## AuLa<sub>4</sub>NaO<sub>8</sub> in Cmmm, at 300 kelvin
ML-r2SCAN results
isotopically pure lattice thermal conductivity: 5 W/(m K)

## AsP<sub>3</sub>S<sub>4</sub>Se<sub>8</sub> in P1
ML-HSEsol results
electronic permittivity: 6.1

## S<sub>4</sub>SnSr<sub>2</sub> in P2<sub>1</sub>/m
ML-r2SCAN results
bulk modulus: 35 GPa

## amorphous Ga<sub>33</sub>Hf<sub>16</sub>Si<sub>9</sub>Te<sub>42</sub> (at.%)
ML-r2SCAN with HSE06's shift results
remark: a learned potential made the glass; this method failed a lab check
estimated Tauc gap: 1.1 eV

## AsKO<sub>2</sub>Ra<sub>4</sub>RbSb in Pmma
ML-r2SCAN+rVV10 results
estimated band gap: 0.7 eV

## struvite-type RbMgAsO<sub>4</sub>·6H<sub>2</sub>O
ML-r2SCAN+rVV10 results
estimated band gap: 5.0 eV

## chalcopyrite zinc tin antimonide(101) surface, from the bulk band edges
ML-r2SCAN+rVV10 results
ionization potential: 4.3 eV

## CsCdF3 in P6_3/mmc, Cd_Cs center
ML-r2SCAN+rVV10 with HSE06 band edges results
remark: further charges may be stable
transition level above valence band (+1/0): 4.1 eV

## LuAlGa2Bi2O9 in P1
ML-r2SCAN results
electron effective mass: 0.6 m_e

## barium in platinum at 800 K
ML-r2SCAN results
free energy of segregation to grain boundaries: -1.9 eV

## CaCd<sub>2</sub>S<sub>4</sub>Zn(120) surface in Pna2<sub>1</sub>
ML-r2SCAN+rVV10 results
ionization potential: 6.0 eV

## I-42m Cu2ZnSiTe4(001) on Pnma YFeO3(100)
ML-r2SCAN+rVV10 with HSE06 band edges results
valence offset (film less substrate): 2.5 eV

## Al2I3Br2Cl in P-1
ML-r2SCAN+rVV10 results
electron effective mass: 0.8 m_e

## Rb3Sr4Sb2Te4As3S12 in P21/m, La on Sr's site
ML-DD-RSH-CAM results
remark: further charges may be stable
transition level above valence band (+1/0): 1.8 eV

## CoAl(110) on TaC(110) (rock salt structure)
ML-r2SCAN+rVV10 results
remark: this method failed a lab check
work of separation: 4.1 J/m²

## c-BN(001) contacted by ScGe
ML-r2SCAN with HSE06 band edges results
remark: this method failed a lab check
electron barrier: 3.4 eV

## AuIrSn<sub>4</sub> in P4/mmm
ML-r2SCAN results
remark: without LO-TO splitting
highest zone-center phonon: 161 cm-1

## amorphous Co<sub>83</sub>B<sub>10</sub>P<sub>7</sub> (at.%)
ML-r2SCAN results
remark: a learned potential made the glass
density: 8.4 g/cm³

## HgHo<sub>2</sub>Zn<sub>2</sub> in C2/c, neutral holmium vacancy (VHo), in the holmium-rich limit
ML-PBEsol results
formation energy: 2.6 eV

## In<sub>0.25</sub>Ga<sub>0.75</sub>As/In<sub>0.375</sub>Al<sub>0.625</sub>P<sub>0.75</sub>Sb<sub>0.25</sub> on a (001) Al<sub>0.4375</sub>Ga<sub>0.5625</sub>As substrate
ML-HSE06 + spin-orbit coupling results
remark: this method failed a lab check
electron barrier from the first layer into the second: 0.4 eV

## α-cristobalite-type SiO<sub>2</sub>(111)/Na(110) interface
ML-r2SCAN+rVV10 with HSE06 band edges results
electron barrier: 2.8 eV

## crystalline MoCdN<sub>2</sub> on top of a-Al<sub>2</sub>O<sub>3</sub>, with 2 interfacial O atoms per nm²
ML-r2SCAN results
remark: a learned potential made the glass; this method failed a lab check
effective work function: 4.4 eV

## GaAs<sub>0.4375</sub>Sb<sub>0.5625</sub>/GaAs<sub>0.5625</sub>Sb<sub>0.4375</sub> on a (001) ZnS<sub>0.0625</sub>Se<sub>0.9375</sub> substrate
ML-HSE06 + spin-orbit coupling results
remark: this method failed a lab check
electron barrier from the first layer into the second: 0.0 eV

## LiNbO<sub>3</sub>(11−20)/Ag(001) interface
ML-r2SCAN+rVV10 with HSE06 band edges results
electron barrier: 0.7 eV